ML estimates

At the ML-HSE06 + SOC level, the ZnCdSe (Zn content 12.5%)/Al$_{0.3125}$Ga$_{0.6875}$As$_{0.4375}$Sb$_{0.5625}$ heterojunction, strained to In$_{0.25}$Ga$_{0.75}$As (001) (remark: this method failed a lab check) shows an electron barrier from the first layer into the second of 0.98 eV.
At the ML-HSE06 + SOC level, the In$_{0.1875}$Al$_{0.5}$Ga$_{0.3125}$N/GaN heterojunction, strained to Al$_{0.1875}$Ga$_{0.8125}$N (0001) (remark: this method failed a lab check) shows an electron barrier from the first layer into the second of 0.00 eV.
According to ML-HSE06 + SOC, the In$_{0.1875}$Ga$_{0.8125}$As$_{0.6875}$Sb$_{0.3125}$/InGaAs (In content 75%) heterojunction, strained to InP (001) (remark: this method failed a lab check) has an electron barrier from the first layer into the second of -0.36 eV.
According to ML-HSE06 + SOC, ZnSe0.875Te0.125/Si0.09375Ge0.78125Sn0.125 on GaAs(001) (remark: this method failed a lab check) has an electron barrier from the first layer into the second of -0.15 eV.